Estimates for ideal, clean interfaces

crystal  theory  remark  work of separation [J/m²]
Fd-3m LuIr2(111) on C2/m MnPS3(001)  estimated r2SCAN+rVV10  this method failed a lab check: work of separation  1.86
Fm-3m TbAs(100) on Fm-3m ThP(100)  estimated r2SCAN+rVV10  -  1.8
orthorhombic ScSi(010)/C15 NdMg2(111) junction  estimated r2SCAN+rVV10  -  1.77
cubic LaRu2(100)/tetragonal BaTiO3(110) junction  estimated r2SCAN+rVV10  this method failed a lab check: work of separation  1.75
trigonal MgI2(01-11)/cubic CaS(100) junction  estimated r2SCAN+rVV10  -  0.58
Cm InGa3N4(010) [wurtzite (11-20)] on Pnma CaSnO3(010)  estimated r2SCAN+rVV10  -  2.91
rhombohedral LaCuO3(01-12)/hexagonal MgTe(11-20) junction  estimated r2SCAN+rVV10  this method failed a lab check: work of separation  1.95
rhombohedral Pt3Te4(0001)/cubic AlP(111)B junction  estimated r2SCAN+rVV10  this method failed a lab check: work of separation  0.35